Estimated by a model fitted to DFT

We ran surrogate r2SCAN+rVV10 on Im-3m Li(110) on Fdd2 Y3Ge5(001) and found that its ideal work of separation is 1.9 J/m^2. We ran surrogate r2SCAN+rVV10 on Pnma PbBr2(001) on Fm-3m Na2S(111) and found that its ideal work of separation is 0.5 J/m^2. We ran surrogate r2SCAN+rVV10 on the interface between Pt$_{3}$Sn(111) and dinickel silicide (101) (remark: this method has passed no lab check, and failed one on pairs that react) and found that its ideal work of separation is 3.4 J/m^2. When iridium(100) on top of RbSmS$_{2}$(0001) is calculated with surrogate r2SCAN+rVV10 (remark: this method failed a lab check: work of separation), the ideal work of separation is 0.5 J/m^2. We ran surrogate r2SCAN+rVV10 on Nb$_{3}$Au(100) on top of YCu$_{5}$(10$\bar{1}$0) and found that its ideal work of separation is 3.5 J/m^2. We ran surrogate r2SCAN+rVV10 on Nb$_{5}$Te$_{4}$(110) on top of Gd$_{3}$GaO$_{6}$(110) (remark: this method failed a lab check: work of separation) and found that its ideal work of separation is 0.7 J/m^2. When silver(111) on top of Mo$_{2}$GaC(0001) is calculated with surrogate r2SCAN+rVV10, the ideal work of separation is 3.2 J/m^2. We ran surrogate r2SCAN+rVV10 on molybdenum diselenide (0001) on top of KTbS$_{2}$(10$\bar{1}$4) and found that its ideal work of separation is 0.3 J/m^2. We ran surrogate r2SCAN+rVV10 on tantalum dioxide (100) on top of YCuS$_{2}$(001) (remark: this method failed a lab check: work of separation) and found that its ideal work of separation is 0.5 J/m^2. We ran surrogate r2SCAN+rVV10 on TiW(100) [bcc (100)] on top of SrNiF$_{6}$(11$\bar{2}$0) (remark: this method failed a lab check: work of separation) and found that its ideal work of separation is 5.2 J/m^2. When Pm-3m YZn(100) on I4/m Ta4N5(001) is calculated with surrogate r2SCAN+rVV10, the ideal work of separation is 3.2 J/m^2. When gold(I) bromide (001) on top of cubic strontium zirconate (100) is calculated with surrogate r2SCAN+rVV10, the ideal work of separation is 0.3 J/m^2. We ran surrogate r2SCAN+rVV10 on zirconium oxysulfide (110) on top of beryllium telluride (110) and found that its ideal work of separation is 1.1 J/m^2. When barium zinc oxysulfide (010) on top of copper(I) sulfide (101) is calculated with surrogate r2SCAN+rVV10, the ideal work of separation is 0.5 J/m^2. When TmTl(111) on top of germanium selenide (100) is calculated with surrogate r2SCAN+rVV10 (remark: this method failed a lab check: work of separation), the ideal work of separation is 1.7 J/m^2. We ran surrogate r2SCAN+rVV10 on Fd-3m LaRu2(100) on Fm-3m Co2MnGa(110) and found that its ideal work of separation is 3.6 J/m^2. We ran surrogate r2SCAN+rVV10 on HoTl(110) on top of sodium magnesium fluoride (010) (remark: this method failed a lab check: work of separation) and found that its ideal work of separation is 0.9 J/m^2. We ran surrogate r2SCAN+rVV10 on dicobalt boride (101) on top of actinium(100) and found that its ideal work of separation is 3.4 J/m^2. When C2/m Sr2Ru3O10(100) on Cmcm InVO4(010) is calculated with surrogate r2SCAN+rVV10 (remark: this method failed a lab check: work of separation), the ideal work of separation is 0.9 J/m^2. We ran surrogate r2SCAN+rVV10 on AuSn(10$\bar{1}$0) on top of Cr$_{3}$C(010) and found that its ideal work of separation is 3.4 J/m^2. We ran surrogate r2SCAN+rVV10 on the interface between lanthanum(111) and iridium monosilicide (011) (remark: this method has passed no lab check, and failed one on pairs that react) and found that its ideal work of separation is 3.4 J/m^2. We ran surrogate r2SCAN+rVV10 on copper(110) on top of aluminum(111) and found that its ideal work of separation is 3.2 J/m^2. We ran surrogate r2SCAN+rVV10 on yttrium oxyfluoride (01$\bar{1}$2) on top of yttrium iodide (0001) and found that its ideal work of separation is 0.3 J/m^2. When Pnma Pd3B(001) on R-3c LaCuO3(10-14) is calculated with surrogate r2SCAN+rVV10, the ideal work of separation is 2.6 J/m^2.